Predictions of a model fitted to DFT for real and hypothetical materials

La2VFeO6 [R-3, no. 148] by ML-r2SCAN+U shifted to the HSE06 gap → absorption threshold for vertical transitions at α = 1 μm⁻¹ 2.2 eV
Rb2CdNiF6 [Fm-3m, no. 225] by ML-r2SCAN+U shifted to the HSE06 gap → absorption threshold for vertical transitions at α = 1 μm⁻¹ 6.3 eV